Estimated by a model fitted to DFT

[ML-r2SCAN+rVV10] film of NaYS2(10-14) on BaMgF4(010): separation work = 0.78 J/m2
[ML-r2SCAN+rVV10] film of ZrOS(100) on PbS(100): separation work = 1.16 J/m2
[ML-r2SCAN+rVV10] film of Y2BiO2(001) on NiSb(10-11): separation work = 2.65 J/m2
[ML-r2SCAN+rVV10] film of ZrRh3(100) on AuSn(0001): separation work = 3.29 J/m2
[ML-r2SCAN+rVV10] Fm-3m Ag(100) on Im-3 IrAs3(100) (remark: this method failed a lab check: work of separation): separation work = 1.44 J/m2
[ML-r2SCAN+rVV10] Pnma Pt2Ge3(100) on Pm-3m SrMg(110): separation work = 2.52 J/m2
[ML-r2SCAN+rVV10] Pnma Ni2Si(001) on Fm-3m Au(111): separation work = 2.82 J/m2
[ML-r2SCAN+rVV10] Pm-3m TbZn(110) on I4/m Hf5Te4(110): separation work = 1.59 J/m2
[ML-r2SCAN+rVV10] film of cubic GeTe(100) on Ag2SiS3(001): separation work = 0.37 J/m2
[ML-r2SCAN+rVV10] film of PtSi(100) on NbGa3(101): separation work = 3.14 J/m2
[ML-r2SCAN+rVV10] film of Fe(100) on ZnAl2O4(111) (remark: this method failed a lab check: work of separation): separation work = 2.09 J/m2
[ML-r2SCAN+rVV10] film of RuB2(100) on Ti3AlC2(0001): separation work = 4.87 J/m2
[ML-r2SCAN+rVV10] Pnma SrHfO3(001) on Fm-3m CaF2(111): separation work = 1.05 J/m2
[ML-r2SCAN+rVV10] Fm-3m YP(100) on Pm-3m NdHg(100): separation work = 1.51 J/m2
[ML-r2SCAN+rVV10] Hf(0001)–C54-structured TiSi2(111) interface (remark: this method has passed no lab check, and failed one on pairs that react): ideal work of separation (W_sep) = 3.56 J/m2
[ML-r2SCAN+rVV10] film of SiO2(110) [I-42d] on ZnAl2S4(100): separation work = 1.88 J/m2
[ML-r2SCAN+rVV10] film of ThGe(100) on fcc Co(100): separation work = 3.11 J/m2
[ML-r2SCAN+rVV10] film of TiGa3(112) on LaMg3(110): separation work = 2.09 J/m2
[ML-r2SCAN+rVV10] film of Ti6Ge5(010) on Ca(111): separation work = 1.95 J/m2
[ML-r2SCAN+rVV10] Al(001)–rutile-structured SiO2(100) interface (remark: this method failed a lab check: a work of adhesion's change between two substrates): ideal work of separation (W_sep) = 0.36 J/m2
[ML-r2SCAN+rVV10] film of Hf5Ge3(10-11) on PtIn2(111): separation work = 2.34 J/m2
[ML-r2SCAN+rVV10] film of Ru(10-10) on RbLuSe2(10-14) (remark: this method failed a lab check: work of separation): separation work = 1.81 J/m2
[ML-r2SCAN+rVV10] film of Pd3Sn(100) on InGaSb2(001) [zincblende (100)] (remark: this method failed a lab check: work of separation): separation work = 2.47 J/m2
[ML-r2SCAN+rVV10] film of hexagonal BN(0001) on Na3P(0001): separation work = 0.26 J/m2